Approximate values from a learned model (not simulated directly):

At the ML-r²SCAN with HSE06's shift level, amorphous In44Zn36Ge20 oxide (remark: a learned potential made the glass; this method failed a lab check) shows a RI at 633 nm of 2.028.
According to ML-r²SCAN with HSE06's shift, amorphous Zr-doped SiO2 (15 cation % Zr) (remark: a learned potential made the glass; this method failed a lab check) has a RI at 633 nm of 1.546.
At the ML-r²SCAN with HSE06's shift level, a-IGTO (Sn:In:Ga = 63:30:7) (remark: a learned potential made the glass; this method failed a lab check) shows a RI at 633 nm of 2.086.
According to ML-r²SCAN with HSE06's shift, a-AlHfZrON (15.2 at.% Al, 12.3 at.% Hf, 9.7 at.% Zr, 55.3 at.% O and 7.5 at.% N) (remark: a learned potential made the glass; this method failed a lab check) has a RI at 633 nm of 2.063.
At the ML-r²SCAN with HSE06's shift level, a-AlSiBON (24.9 at.% Al, 11.4 at.% Si, 5.9 at.% B, 35.2 at.% O and 22.5 at.% N) (remark: a learned potential made the glass; this method failed a lab check) shows a RI at 633 nm of 1.784.
According to ML-r²SCAN with HSE06's shift, a-YZrON (34.2 at.% Y, 8.6 at.% Zr, 34.9 at.% O and 22.3 at.% N) (remark: a learned potential made the glass; this method failed a lab check) has a RI at 633 nm of 2.317.
At the ML-r²SCAN with HSE06's shift level, amorphous S46Sn24Zn19W11 oxide (remark: a learned potential made the glass; this method failed a lab check) shows a RI at 633 nm of 1.759.
At the ML-r²SCAN with HSE06's shift level, amorphous Hf72Nb14Al14 oxide (remark: a learned potential made the glass; this method failed a lab check) shows a RI at 633 nm of 2.083.
At the ML-r²SCAN with HSE06's shift level, amorphous Si58B26P16 oxide (remark: a learned potential made the glass; this method failed a lab check) shows a RI at 633 nm of 1.472.
According to ML-r²SCAN with HSE06's shift, a-In-Zn-Hf-O (cation ratio In:Zn:Hf = 81:14:5) (remark: a learned potential made the glass; this method failed a lab check) has a RI at 633 nm of 2.137.
According to ML-r²SCAN with HSE06's shift, a-ZrYON (29.4 at.% Zr, 7.4 at.% Y, 50 at.% O and 13.3 at.% N) (remark: a learned potential made the glass; this method failed a lab check) has a RI at 633 nm of 2.320.
According to ML-r²SCAN with HSE06's shift, amorphous silicon aluminum boron oxide (Si0.49Al0.41B0.1O1.745) (remark: a learned potential made the glass; this method failed a lab check) has a RI at 633 nm of 1.528.
At the ML-r²SCAN with HSE06's shift level, a-Al-Hf-O (cation ratio Al:Hf = 87:13) (remark: a learned potential made the glass; this method failed a lab check) shows a RI at 633 nm of 1.745.
According to ML-r²SCAN with HSE06's shift, amorphous tantalum magnesium oxide (Ta0.65Mg0.35O1.975) (remark: a learned potential made the glass; this method failed a lab check) has a RI at 633 nm of 1.998.
At the ML-r²SCAN with HSE06's shift level, a-Hf-Ba-O (cation ratio Hf:Ba = 84:16) (remark: a learned potential made the glass; this method failed a lab check) shows a RI at 633 nm of 2.014.
At the ML-r²SCAN with HSE06's shift level, amorphous indium germanium tin gallium oxide (In0.45Ge0.24Sn0.17Ga0.14O1.705) (remark: a learned potential made the glass; this method failed a lab check) shows a RI at 633 nm of 1.998.
At the ML-r²SCAN with HSE06's shift level, amorphous Al82Cu18 oxynitride with 50% N (remark: a learned potential made the glass; this method failed a lab check) shows a RI at 633 nm of 1.968.
According to ML-r²SCAN with HSE06's shift, amorphous zinc silicon tungsten oxide (Zn0.57Si0.24W0.19O1.62) (remark: a learned potential made the glass; this method failed a lab check) has a RI at 633 nm of 1.830.
At the ML-r²SCAN with HSE06's shift level, a-Ti-W-O (cation ratio Ti:W = 78:22) (remark: a learned potential made the glass; this method failed a lab check) shows a RI at 633 nm of 2.291.
According to ML-r²SCAN with HSE06's shift, amorphous As67Sn28Hf5 oxide (remark: a learned potential made the glass; this method failed a lab check) has a RI at 633 nm of 1.845.
At the ML-r²SCAN with HSE06's shift level, amorphous hafnium tantalum aluminum oxide (Hf0.5Ta0.31Al0.19O2.06) (remark: a learned potential made the glass; this method failed a lab check) shows a RI at 633 nm of 2.043.
According to ML-r²SCAN with HSE06's shift, a-Ti-Zr-Sn-O (cation ratio Ti:Zr:Sn = 67:17:16) (remark: a learned potential made the glass; this method failed a lab check) has a RI at 633 nm of 2.310.
At the ML-r²SCAN with HSE06's shift level, amorphous W47H30B11N12 at 3.118 g/cm³ (remark: a learned potential made the glass; this method failed a lab check) shows a RI at 633 nm of 2.85.
At the ML-r²SCAN with HSE06's shift level, amorphous Hf56Si33Ti11 oxide (remark: a learned potential made the glass; this method failed a lab check) shows a RI at 633 nm of 1.905.
According to ML-r²SCAN with HSE06's shift, amorphous Sr-doped MgO (19 cation % Sr) (remark: a learned potential made the glass; this method failed a lab check) has a RI at 633 nm of 1.746.
At the ML-r²SCAN with HSE06's shift level, amorphous aluminum hafnium silicon yttrium oxide (Al0.44Hf0.36Si0.11Y0.09O1.735) (remark: a learned potential made the glass; this method failed a lab check) shows a RI at 633 nm of 1.851.
According to ML-r²SCAN with HSE06's shift, amorphous Hf63Zn18W19 oxide (remark: a learned potential made the glass; this method failed a lab check) has a RI at 633 nm of 2.064.
According to ML-r²SCAN with HSE06's shift, amorphous silicon lanthanum tantalum oxide (Si0.42La0.35Ta0.23O1.94) (remark: a learned potential made the glass; this method failed a lab check) has a RI at 633 nm of 1.848.
According to ML-r²SCAN with HSE06's shift, amorphous W50Si36Ta14 oxynitride with 62% N (remark: a learned potential made the glass; this method failed a lab check) has a RI at 633 nm of 2.360.
According to ML-r²SCAN with HSE06's shift, amorphous Hf83La12B5 oxide (remark: a learned potential made the glass; this method failed a lab check) has a RI at 633 nm of 2.065.
At the ML-r²SCAN with HSE06's shift level, amorphous zirconium tantalum boron oxide (Zr0.7Ta0.21B0.09O2.06) (remark: a learned potential made the glass; this method failed a lab check) shows a RI at 633 nm of 2.149.
According to ML-r²SCAN with HSE06's shift, amorphous silicon tantalum calcium oxide (Si0.68Ta0.19Ca0.13O1.965) (remark: a learned potential made the glass; this method failed a lab check) has a RI at 633 nm of 1.623.